Estimated by a model fitted to DFT

- cubic Y2O3 [Ia-3], Ag on Y's site next to Ba on Y's site: ML-predicted HSE06 (remark: shallow levels aren't counted) ε(0/-1) − Ev 1.05 eV